ML estimates:

Ca$_9$NdTaAl$_{14}$O$_{34}$ (space group P2$_1$/c, #14); ML-r2SCAN; orientation-averaged linear expansion coefficient α(300 K) 6.1 10⁻⁶/K